Properties predicted by machine learning for materials that may not exist:

BaCu3As2 [C2/m, monoclinic] by ML-r2SCAN meta-GGA -> fraction of incident sunlight absorbed by an opaque specimen 58 %
Sr2Cu3NiGe2N [P2/m] by ML-r2SCAN meta-GGA -> fraction of incident sunlight absorbed by an opaque specimen 47 %
TiCu8Ga2 [I-4m2, tetragonal] by ML-r2SCAN meta-GGA -> fraction of incident sunlight absorbed by an opaque specimen 36 %
YTi2Rh3 [P4/mmm, tetragonal] by ML-r2SCAN meta-GGA -> fraction of incident sunlight absorbed by an opaque specimen 44 %
Mg2ScS3 [P-3m1] by ML-r²SCAN+rVV10 -> fraction of incident sunlight absorbed by an opaque specimen 69 %
Ti4Co5Zn [P4/mmm] by ML-r2SCAN meta-GGA -> fraction of incident sunlight absorbed by an opaque specimen 47 %
Sr2Pd6Ge [C2/m, monoclinic] by ML-r2SCAN meta-GGA -> fraction of incident sunlight absorbed by an opaque specimen 43 %
Y3RhPd2Cr3 [P3, trigonal] by ML-r2SCAN meta-GGA -> fraction of incident sunlight absorbed by an opaque specimen 45 %
Sc3Al4VRu5 [R3m, rhombohedral] by ML-r2SCAN meta-GGA -> fraction of incident sunlight absorbed by an opaque specimen 45 %
BaSr3Mg [P-3] by ML-r²SCAN+rVV10 -> fraction of incident sunlight absorbed by an opaque specimen 36 %
ZrSc3AlMo5Rh4 [F-43m, cubic] by ML-r2SCAN meta-GGA -> fraction of incident sunlight absorbed by an opaque specimen 38 %
Y2Rh2Mn3 [C2/m] by ML-r2SCAN meta-GGA -> fraction of incident sunlight absorbed by an opaque specimen 44 %